formula	space group	system	method	remark	result
SiO2–GeO2–WO3 glass (70 mol% SiO2, 24 mol% GeO2, 6 mol% WO3)	-	-	ML-r2SCAN	a learned potential made the glass	ε_s 4.40
Mg2Te3Se8S	P-1	-	ML-r2SCAN+rVV10	-	K_0 24.5 GPa
Mg impurity in HCP Co at T = 600 K	-	-	ML-r2SCAN	-	free energy of grain boundary segregation -0.46 eV
amorphous As46Sb19Se35	-	-	an ML model of a learned potential	-	ρ 4.82 g cm⁻³
ZnSiP2 (zinc silicon phosphide)	I-42d	P_{Zn}	ML-r2SCAN with HSE06 band edges	further charges may be stable	transition level ε(+/0) measured from the VBM 1.36 eV
BaAuSc	P63/mmc	-	ML-r2SCAN	-	bare plasma frequency ω_pl 2.65 eV
NaLi2Ga3Se6	Pbcm	(110) face	ML-r2SCAN	-	surface energy per unit area 0.34 J/m²
Ti2MgSi2	P4/mbm	(221) face	ML-r2SCAN	-	ΔE_ads(CO) at the r²SCAN level -2.39 eV
SrAg2Sn2	I4/mmm	(101) face	ML-r2SCAN+rVV10	-	workfunction 3.15 eV
Li(110) on PtSi(210) (MnP structure)	-	-	ML-r2SCAN+rVV10	this method failed a lab check	work of separation W_sep 2.43 J/m²
CaLa2Pd8	C2/m	-	ML-HSE06	-	estimated E_g 0.00 eV
Sb77Se23 glass (at.%)	-	-	ML-r2SCAN with HSE06's shift	a learned potential made the glass; this method failed a lab check	estimated band gap energy by the Tauc method 0.29 eV
amorphous Ge53In47 oxide	-	-	ML-r2SCAN+rVV10	a learned potential made the glass	ρ 5.57 g cm⁻³
La3ScNb4O16	P-1	(1-12) surface, from the bulk band edges	ML-r2SCAN	-	IP 7.23 eV
Zr5RuN3	I-4	neutral V_{Zr}, Zr-rich	ML-r2SCAN	-	ΔE_f 3.02 eV
BaO–TiO2 glass (60 mol% BaO, 40 mol% TiO2)	-	-	ML-r2SCAN	a learned potential made the glass	per-atom formation energy -3.07 eV per atom